According to ML-r2SCAN meta-GGA, Y<sub>3</sub>NiZn<sub>2</sub>Sb<sub>3</sub> (yttrium nickel zinc antimonide) [#189] has an interband contribution to ε<sub>2</sub> at 0.75 eV of 19. According to ML-r2SCAN meta-GGA, La5Ga2Ni5 [P4/mbm] has an interband contribution to ε<sub>2</sub> at 0.75 eV of 51. At the ML-r2SCAN meta-GGA level, Sn<sub>3</sub>Rh<sub>4</sub>Ge<sub>2</sub>Si<sub>2</sub> [#71] shows an interband contribution to ε<sub>2</sub> at 0.75 eV of 44. According to ML-r2SCAN meta-GGA, the Co-Ir compound Co<sub>6</sub>Ir [#225] has an interband contribution to ε<sub>2</sub> at 0.75 eV of 53. At the ML-r2SCAN meta-GGA level, Pb3Zr2TaC6 [C2/m] shows an interband contribution to ε<sub>2</sub> at 0.75 eV of 16. According to ML-r2SCAN meta-GGA, Sr<sub>3</sub>Co<sub>3</sub>Ge<sub>2</sub> (strontium cobalt germanide) [#63] has an interband contribution to ε<sub>2</sub> at 0.75 eV of 25. According to ML-r2SCAN meta-GGA, the Sn-Pd-Ag-Co compound Sn<sub>4</sub>PdAg<sub>2</sub>Co [#166] has an interband contribution to ε<sub>2</sub> at 0.75 eV of 55. At the ML-r2SCAN meta-GGA level, La<sub>2</sub>Mg<sub>4</sub>Zn<sub>5</sub>Co<sub>3</sub>Ag<sub>2</sub> [#166] shows an interband contribution to ε<sub>2</sub> at 0.75 eV of 55. According to ML-r2SCAN meta-GGA, the Mn-Rh-Cu compound Mn<sub>4</sub>Rh<sub>5</sub>Cu [#123] has an interband contribution to ε<sub>2</sub> at 0.75 eV of 52. According to ML-r2SCAN meta-GGA, the Ca-Au-Al compound CaAu<sub>2</sub>Al [#62] has an interband contribution to ε<sub>2</sub> at 0.75 eV of 53. At the ML-r2SCAN meta-GGA level, the Ca-Mn-Sn compound CaMn<sub>6</sub>Sn<sub>6</sub> [#191] shows an interband contribution to ε<sub>2</sub> at 0.75 eV of 49. According to ML-r2SCAN meta-GGA, ScPdAl4Mn2 [R-3m] has an interband contribution to ε<sub>2</sub> at 0.75 eV of 39. According to ML-r2SCAN+rVV10, BaAg<sub>3</sub>Sb<sub>2</sub> (barium silver antimonide) [#12] has an interband contribution to ε<sub>2</sub> at 0.75 eV of 11. At the ML-r2SCAN meta-GGA level, MnCoCuGe<sub>2</sub> (manganese cobalt copper germanide) [#51] shows an interband contribution to ε<sub>2</sub> at 0.75 eV of 32. According to ML-r2SCAN meta-GGA, Ba<sub>4</sub>Sc<sub>3</sub>Ni<sub>2</sub>Sn<sub>4</sub>PdAu [#11] has an interband contribution to ε<sub>2</sub> at 0.75 eV of 23. According to ML-r2SCAN meta-GGA, Zr<sub>4</sub>InSi (zirconium indium silicide) [#124] has an interband contribution to ε<sub>2</sub> at 0.75 eV of 41. According to ML-r2SCAN meta-GGA, the Zr-Nb-Ru-Ga compound Zr<sub>2</sub>NbRu<sub>4</sub>Ga<sub>3</sub> [#115] has an interband contribution to ε<sub>2</sub> at 0.75 eV of 30. According to ML-r2SCAN meta-GGA, the Au-Sn compound Au<sub>8</sub>Sn<sub>3</sub> [#12] has an interband contribution to ε<sub>2</sub> at 0.75 eV of 80. At the ML-r2SCAN meta-GGA level, ThMg5ZrCo3 [C2/m] shows an interband contribution to ε<sub>2</sub> at 0.75 eV of 48. At the ML-r2SCAN meta-GGA level, HoWC<sub>2</sub> (holmium tungsten carbide) [#62] shows an interband contribution to ε<sub>2</sub> at 0.75 eV of 28. At the ML-r2SCAN meta-GGA level, Ti<sub>23</sub>N<sub>30</sub> (titanium nitride) [#12] shows an interband contribution to ε<sub>2</sub> at 0.75 eV of 8. At the ML-r2SCAN meta-GGA level, Ga<sub>2</sub>Te<sub>5</sub>Pd<sub>4</sub>Rh<sub>4</sub>Se<sub>5</sub> [#12] shows an interband contribution to ε<sub>2</sub> at 0.75 eV of 32. According to ML-r2SCAN meta-GGA, the Mg-Ni-Au compound MgNi<sub>2</sub>Au<sub>6</sub> [#12] has an interband contribution to ε<sub>2</sub> at 0.75 eV of 44. According to ML-r2SCAN meta-GGA, SrMgAgSe [P4mm] has an interband contribution to ε<sub>2</sub> at 0.75 eV of 7. According to ML-r2SCAN meta-GGA, the Mg-Ni-Zn compound Mg<sub>2</sub>Ni<sub>2</sub>Zn [#71] has an interband contribution to ε<sub>2</sub> at 0.75 eV of 26. According to ML-r2SCAN meta-GGA, the La-Co-Ru-Pb compound LaCoRuPb<sub>2</sub> [#119] has an interband contribution to ε<sub>2</sub> at 0.75 eV of 39. At the ML-r2SCAN meta-GGA level, the Mg-Ni-In compound MgNi<sub>2</sub>In [#225] shows an interband contribution to ε<sub>2</sub> at 0.75 eV of 7. At the ML-r2SCAN meta-GGA level, Sr2GaGe4 [I4/mmm] shows an interband contribution to ε<sub>2</sub> at 0.75 eV of 52. According to ML-r2SCAN meta-GGA, SmCoZn4 [Cmcm] has an interband contribution to ε<sub>2</sub> at 0.75 eV of 61. At the ML-r2SCAN meta-GGA level, V3Ag3Ti [P21/m] shows an interband contribution to ε<sub>2</sub> at 0.75 eV of 52. At the ML-r2SCAN meta-GGA level, CrAl [P-6m2] shows an interband contribution to ε<sub>2</sub> at 0.75 eV of 24. According to ML-r2SCAN meta-GGA, CaEuIn<sub>2</sub>GaHg<sub>3</sub> [#166] has an interband contribution to ε<sub>2</sub> at 0.75 eV of 59.